# Neural-network predictions for materials that may not exist (not simulated directly)

formula  functional  remark  work of separation W_sep [J/m2]
orthorhombic strontium carbonate (100) covered by cubic lanthanum nitride (100)  ML-r²SCAN+rVV10  this method failed a lab check  0.55